{"formula": "In(110) [I4/mmm]/SiC₂N₄(110) [Pn3̄m] stack", "xc": "ML-r2SCAN+rVV10 with HSE06 band edges", "remark": "this method failed a lab check", "Ec − EF at the interface [eV]": 2.81}
{"formula": "MgZrCoRh", "sg": "P4mm", "xc": "ML-r²SCAN", "E_f [eV/atom]": -0.46}
{"formula": "Nb₀.₉Be₀.₁O₂.₃₅/ML MoS₂ stack", "xc": "ML-r2SCAN with hybrid band edges", "remark": "a learned potential made the glass; this method failed a lab check", "conduction band offset (barrier for electrons) [eV]": 0.43}
{"formula": "La₂AuAl₃(131) slab", "sg": "Fmmm", "xc": "ML-r²SCAN", "work function Φ [eV]": 3.44}
{"formula": "Ag₂ZnBr₄(001) slab", "sg": "I4̄", "xc": "ML-r²SCAN", "ionisation energy [eV]": 6.76}
{"formula": "Ge₂Nb₂N₅(100) slab", "sg": "Imm2", "xc": "ML-r²SCAN", "surface energy γ [J/m²]": 0.87}
{"formula": "Y₆Lu₉BiSe₈O₁₆", "sg": "Cmc2₁", "xc": "ML-r²SCAN", "shear modulus [GPa]": 49.0}
{"formula": "Fe₁₂Co₈Re₆Au₂₀C₉", "sg": "Imma", "xc": "ML-r²SCAN", "K0 [GPa]": 179}
{"formula": "TiNiPd3", "sg": "C2/m", "xc": "ML-r2SCAN, quasi-harmonic to first order", "direction-averaged linear expansion coefficient αL(300 K) computed with the r2SCAN functional [×10⁻⁶ K⁻¹]": 11.8}
{"formula": "melt-quenched amorphous 60.1GeO₂·25.9Al₂O₃·14In₂O₃", "xc": "ML-r2SCAN+rVV10", "remark": "a learned potential made the glass", "formation energy relative to the pure elements [eV/atom]": -2.24}
{"formula": "P-31m Ta2N(10-10) on R-3c Al2O3(01-12)", "xc": "ML-r2SCAN+rVV10 with HSE06 band edges", "remark": "this method failed a lab check", "Ec − EF at the interface [eV]": 3.68}
{"formula": "Pt2Si on AlP(001)", "xc": "ML-r²SCAN", "interfacial energy σ [J/m²]": 0.71}